Machine-learning estimates, not calculations

crystal & method & remark & result \\
\hline
monoclinic TaSb2(10-1) on an orthorhombic Sr2Si(100) substrate & estimated r²SCAN+rVV10 & this method failed a lab check: work of separation & work of separation (WoS) 1.4 J/m² \\
MoSi2(101)/Pd(111) interface & estimated r²SCAN+rVV10 & this method has passed no lab check, and failed one on pairs that react & interfacial cleavage energy 4.38 J/m² \\
tetragonal Rb2HgO2(001) on an orthorhombic Sr2Sn(001) substrate & estimated r²SCAN+rVV10 & - & work of separation (WoS) 0.53 J/m² \\
B-terminated NbB2(0001)/Mo(110) interface & estimated r²SCAN+rVV10 & this method has passed no lab check, and failed one on pairs that react & interfacial cleavage energy 5.09 J/m² \\
orthorhombic BaCu4S3(011) on a hexagonal YSF(10-10) substrate & estimated r²SCAN+rVV10 & - & work of separation (WoS) 0.81 J/m² \\
tetragonal ZrAl3(001) on a cubic Au(110) substrate & estimated r²SCAN+rVV10 & - & work of separation (WoS) 3.13 J/m² \\
MoB(112)/Li(110) interface & estimated r²SCAN+rVV10 & this method has passed no lab check, and failed one on pairs that react & interfacial cleavage energy 2.39 J/m² \\
P63/mmc WS2(0001) on Fm-3m CeO2(111) & estimated r²SCAN+rVV10 & - & work of separation (WoS) 0.35 J/m² \\